Estimates, from a fitted model

For each compound: ML-estimated elastic constant C33 [GPa]; ML-estimated highest Γ-point phonon frequency [cm⁻¹]; ML-estimated average atomic volume [Å³]; ML-estimated formation enthalpy [eV/at.]
Rb2S9Sb5Te4Tl9 is 33.2 302 30.1 -0.42
Y5Al2In is 87 248 27.1 -0.48
MgP2 is 86 480 22.4 -0.53
MgNi4O8 is 153 645 10.21 -1.3
CsLi2InS3 is 54 422 24.4 -1.3
B2CRh2V is 418 1019 10.21 -0.38
SnPd0.9Ni0.1Tb is 150 200 21.5 -1.0
Mg0.97Mn0.03O2H2 is 48.9 3985 8.18 -1.9